{"compound": "Sr4CrInBi2S3", "space_group": "Cm", "method": "ML-r²SCAN+rVV10", "bulk modulus [GPa]": 41.3}
{"compound": "LaW9O28", "space_group": "P6mm", "method": "ML-r²SCAN+U", "bulk modulus [GPa]": 139}
{"compound": "Lu3MgTl", "space_group": "Cmcm", "method": "ML-r²SCAN+rVV10", "bulk modulus [GPa]": 58}
{"compound": "Y2Zn", "space_group": "P63/mmc", "method": "ML-DFT-r2SCAN", "bulk modulus [GPa]": 54}
{"compound": "Rb3Sc2ThTe6", "space_group": "C2/m", "method": "ML-r²SCAN+rVV10", "bulk modulus [GPa]": 33.8}
{"compound": "La7MgSc8C16", "space_group": "P-1", "method": "ML-DFT-r2SCAN", "bulk modulus [GPa]": 95}
{"compound": "Pb2MnBr6", "space_group": "P21/c", "method": "ML-r²SCAN+U", "bulk modulus [GPa]": 19.1}
{"compound": "PbU3RuS3", "space_group": "P4/mmm", "method": "ML-r²SCAN+rVV10", "bulk modulus [GPa]": 87}
{"compound": "Zr3TiNi2", "space_group": "P4mm", "method": "ML-DFT-r2SCAN", "bulk modulus [GPa]": 128}
{"compound": "LaO(OH) (lanthanum oxyhydroxide)", "space_group": "P21/c", "method": "ML-r²SCAN+rVV10", "bulk modulus [GPa]": 89}
{"compound": "La4PTeS2", "space_group": "P2/m", "method": "ML-r²SCAN+rVV10", "bulk modulus [GPa]": 76}
{"compound": "Be2Ru3Ge", "space_group": "Cmmm", "method": "ML-DFT-r2SCAN", "bulk modulus [GPa]": 235}